Compound, Symmetry, Case, Theory, Remark, Result
CuAl2–ZnSe(001) interface, -, -, ML-r2SCAN, -, areal energy density of the interface 0.6 J/m²
amorphous Hf53Si24Ga19Sb4 oxide, -, -, ML-r2SCAN, a learned potential made the glass, ε(0) 13
60In2O3·33.3ZnO·6.7Ta2O5 glass, -, -, ML-r2SCAN+rVV10, a learned potential made the glass, per-atom formation energy -1.9 eV atom⁻¹
K6WBi4, P63mc, -, ML-r2SCAN+rVV10, -, effective mass of a hole (m*h) 1.8 mₑ
BiAl3Te6, P21/m, -, ML-r2SCAN+rVV10, without LO-TO splitting, top zone-centre optical mode 344 cm⁻¹
Ca2PtRu3B4, P-4m2, "neutral V_B, B-rich regime", ML-r2SCAN, -, formation energy E_f 2.1 eV
CuAlSnSe4, I-4, N on Se's site, ML-HSE06, further charges may be stable, (0/-) CTL above the VBM 0.7 eV
Mo(110) on Ta-terminated tungsten carbide-type TaN(0001), -, -, ML-r2SCAN+rVV10, this method failed a lab check, ideal work of separation (W_sep) 6.0 J/m²
Ni2SnPtO6, R-3, -, ML-r2SCAN, -, static dielectric constant κ 12
HgGa4Sb4Te, R3m, Li on Hg's site, ML-DD-RSH-CAM, further charges may be stable, (0/-) CTL above the VBM 0.0 eV
amorphous Al41Si40Ta19 oxynitride with 8% N, -, -, an ML model of a learned potential, -, mass per unit volume 3.6 g/cm^3
Hg2Mg2BeTe5, C2, (001) surface, ML-r2SCAN+rVV10, -, ionization potential 5.6 eV
PdGa–InP(100) interface, -, -, ML-r2SCAN with HSE06 band edges, this method failed a lab check, n-SBH 0.4 eV
SrF2(110)/Rb2S(110) interface, -, -, ML-r2SCAN+rVV10, this method failed a lab check, separation work 0.6 J/m²
V3GaB2Mo3C3, Cmm2, -, ML-r2SCAN, without LO-TO splitting, top zone-centre optical mode 793 cm⁻¹
Y3Ni4In7, C2/m, -, ML-r2SCAN, -, shear modulus of elasticity 38 GPa
I4/mcm CoSn2(101) on F-43m BAs(111)B, -, -, ML-r2SCAN+rVV10 with HSE06 band edges, this method failed a lab check, n-SBH 1.5 eV
Ir(111)/single-layer MoSSe (S side down) junction, -, -, ML-r2SCAN+rVV10 with HSE06 band edges, this method failed a lab check, n-SBH 0.7 eV
Pb–CdS(10-10) interface, -, -, ML-r2SCAN, -, areal energy density of the interface 0.3 J/m²
Y3Mg2Cu3, I-42m, -, ML-r2SCAN, -, bulk modulus B 60 GPa
Ba4CoTi2O10, Cmce, "(210) face, from the bulk band edges", ML-r2SCAN+U, -, ionization potential 5.3 eV
Mg3Zn12Te5S10, I41/a, "Mg on Zn's site, in the growth that favours it most", ML-r2SCAN+rVV10 with HSE06 band edges, further charges may be stable, defect formation energy at mid-gap 0.1 eV
CsKCdSnTe4, Fdd2, temperature: 300, ML-r2SCAN+rVV10, -, "average LTC at room temperature excluding isotope scattering, from r2SCAN Boltzmann transport calculations 0.31 W/m·K"
Bi2Pt4AlSn3, P-4m2, -, ML-r2SCAN, -, plasma energy ħω_p 4.8 eV